crystal & symmetry & functional & magnitude of the valence-band spin splitting [meV] \\
\hline
Rb$_4$Ag$_2$BiY & Amm2, no. 38 & ML-r2SCAN + spin-orbit coupling & 16.09 \\